Compound & Space group & Theory & Estimated band gap [eV] \\
\hline
orthorhombic Mg7Cu14As2Se17 & Pnnm, orthorhombic & ML-hybrid DFT (HSE06) & 0.0 \\
TlLaS2 & P4/mmm & ML-HSE06 with spin-orbit coupling & 1.1 \\